1. monoclinic gadolinium tantalate in C2/c, neutral tantalum vacancy (VTa), Ta-rich: ML-r²SCAN formation energy E_f 14.82 eV
2. monoclinic YB5 in P2_1/m, neutral boron vacancy (VB), B-rich: ML-r²SCAN formation energy E_f 2.74 eV
3. MgSO4 in Cmcm, neutral S vacancy, S-rich: ML-r²SCAN formation energy E_f 9.83 eV
4. monoclinic YWSbO6 in P2/c, neutral oxygen vacancy (VO), O-rich: ML-r²SCAN formation energy E_f 4.66 eV
5. Ba7Al12B12 in R-3m, neutral B vacancy, B-rich: ML-r²SCAN formation energy E_f 1.98 eV
6. tetragonal Li2MgHfS4 in I-4m2, neutral hafnium vacancy (VHf), Hf-rich: ML-r²SCAN formation energy E_f 8.50 eV
7. rhombohedral NbZn3 in R3, neutral zinc vacancy (VZn), Zn-rich: ML-r²SCAN formation energy E_f 1.70 eV
8. rhombohedral Ba2Pd3Tl in R-3m, neutral palladium vacancy (VPd), Pd-rich: ML-r²SCAN formation energy E_f 1.08 eV